Estimates, from a fitted model

Columns: ML-estimated thermal conductivity λ [W m⁻¹ K⁻¹]; ML-estimated melting temperature [K]; ML-estimated modulus of rigidity [GPa]
Na3CdSbS4 0.8 949 13.6
CaZnCr2O8 2.7 1195 30.2
CrGeSe3 2.8 1134 21.8
CsAg5S3 0.23 1042 13.1
B2Ba2Se5 1.0 1106 12.7
Ga0.95Al0.05P 36 1608 54
AgSbO2 1.3 944 17.5
Ti3Pt3As4 4.1 1549 61
Mg0.05Fe0.973H 17 1069 72
GeSe0.33Te0.67 1.1 883 19.4
Li3Zr6Bi3Te2O22 1.2 1549 47.0
Pr4Hf3O12 2.5 2574 86
GeMo4Te4 2.0 1248 21.3
Al0.58Ga0.42As 17 1550 43.6
KSrPSe3 1.0 1023 12.3
Ho2Ti4Mn6O17 2.0 1739 72
BeAl1.99Cr0.01O4 31 2232 162
H2TeSe7 0.79 499 9.2
monoclinic Mg3S2Se (Cc, no. 9) 4.4 1797 33.0
I2O7 5.6 465 23.7
Pr3TiP5 (P63/mcm) 8 1872 52
La3Ga5Se12 1.0 1315 23.4
SrMg7Ge4 3.1 1341 43.7
Y6HfCdSe12 1.0 1694 26.6
CaFe2 15 1293 36.7
Dy0.6Ho0.4Br3 0.8 1104 9.1
Al2GeS (I-42d) 10 1295 33.7
VSbCu 4.8 1223 47.4
TiTl2O5 2.4 1442 51
Gd2Ga2P2Se4O5 1.6 1243 27.0
Ba0.9Sn0.1S 1.2 1861 24.9
monoclinic HgTeSe2 (Pm, no. 6) 0.64 688 12.2